Machine-learning estimates for possibly hypothetical materials (not simulated directly)

[ML-HSE06] GdN3Sc2 (P-3m1, no. 164), Mg_Sc center (remark: further charges may be stable): (0/-) thermodynamic transition level above the valence band edge = 0.00 eV
[ML-r2SCAN with HSE06 band edges] GaInO4Zn (R3m, no. 160), N_O center (remark: further charges may be stable): (0/-) thermodynamic transition level above the valence band edge = 2.42 eV
[ML-r2SCAN+rVV10 with HSE06 band edges] SrCaP2 (P-62m), C on P's site (remark: further charges may be stable): (0/-) thermodynamic transition level above the valence band edge = 0.98 eV
[ML-HSE06] LaSe3Y (Cmcm, no. 63), V_Y center (remark: further charges may be stable): (0/-) thermodynamic transition level above the valence band edge = 0.28 eV
[ML-HSE06] SeTe2Y2 (R-3m, no. 166), V_Se center (remark: further charges may be stable): (0/-) thermodynamic transition level above the valence band edge = 1.58 eV
[ML-HSE06] AlInN2 (Pmc21, no. 26), C_N center (remark: further charges may be stable): (0/-) thermodynamic transition level above the valence band edge = 1.14 eV
[ML-r2SCAN with HSE06 band edges] DyCu3S3 (R-3), Ni on Dy's site (remark: further charges may be stable; 4f levels left out): (0/-) thermodynamic transition level above the valence band edge = 0.24 eV
[ML-r2SCAN+rVV10 with HSE06 band edges] AgP2ScSe6 (P-31c, no. 163), Br_Se center (remark: further charges may be stable): (0/-) thermodynamic transition level above the valence band edge = 1.08 eV
[ML-DD-RSH-CAM] GeSe4Sr2 (Ama2, no. 40), Na_Sr center (remark: further charges may be stable): (0/-) thermodynamic transition level above the valence band edge = 0.69 eV
[ML-r2SCAN+rVV10 with HSE06 band edges] CdZn4Te4Se (Imm2), N on Se's site (remark: further charges may be stable): (0/-) thermodynamic transition level above the valence band edge = 0.03 eV
[ML-HSE06] NiSbSc (F-43m, no. 216), S_Sb center (remark: further charges may be stable): (0/-) thermodynamic transition level above the valence band edge = 0.49 eV
[ML-r2SCAN+rVV10 with HSE06 band edges] MoS2 (P63/mmc, no. 194), F_S center (remark: further charges may be stable): (0/-) thermodynamic transition level above the valence band edge = 1.36 eV
[ML-HSE06] perovskite CaO3Sn, vanadium-for-Sn substitution (remark: further charges may be stable): (0/-) thermodynamic transition level above the valence band edge = 3.28 eV
[ML-r2SCAN with HSE06 band edges] As2Zn (P21/c, no. 14), O_As center (remark: further charges may be stable): (0/-) thermodynamic transition level above the valence band edge = 0.35 eV
[ML-HSE06] FNa5Nd4O16Si4 (I-4, no. 82), Sc_Si center (remark: further charges may be stable; 4f levels left out): (0/-) thermodynamic transition level above the valence band edge = 1.26 eV
[ML-r2SCAN with HSE06 band edges] Ca2CdP2 (Cmc21, no. 36), Li_Ca center (remark: further charges may be stable): (0/-) thermodynamic transition level above the valence band edge = 0.00 eV
[ML-r2SCAN with HSE06 band edges] Cl2Ge2O (Cmc21, no. 36), Ge_Cl center (remark: further charges may be stable): (0/-) thermodynamic transition level above the valence band edge = 1.40 eV
[ML-HSE06] AlO4V (I-4, no. 82), Si_V center (remark: further charges may be stable): (0/-) thermodynamic transition level above the valence band edge = 1.47 eV
[ML-r2SCAN+rVV10 with HSE06 band edges] Be27PoS26 (P3m1), Li on Po's site (remark: further charges may be stable): (0/-) thermodynamic transition level above the valence band edge = 1.69 eV
[ML-DD-RSH-CAM] La2Ag2O2TeSe (P4mm), Ga on La's site (remark: further charges may be stable): (0/-) thermodynamic transition level above the valence band edge = 1.31 eV
[ML-r2SCAN with HSE06 band edges] Tb3CuSnS7 (P63), Al on Sn's site (remark: further charges may be stable; 4f levels left out): (0/-) thermodynamic transition level above the valence band edge = 0.36 eV
[ML-r2SCAN+rVV10 with HSE06 band edges] Mo2S5Se5W3 (R3m, no. 160), Se_W center (remark: further charges may be stable): (0/-) thermodynamic transition level above the valence band edge = 0.85 eV
[ML-HSE06] AsF6Li (R-3, no. 148), V_Li center (remark: further charges may be stable): (0/-) thermodynamic transition level above the valence band edge = 1.44 eV
[ML-r2SCAN with HSE06 band edges] O6PtRa3Zn (R-3c, no. 167), Li_Zn center (remark: further charges may be stable): (0/-) thermodynamic transition level above the valence band edge = 0.79 eV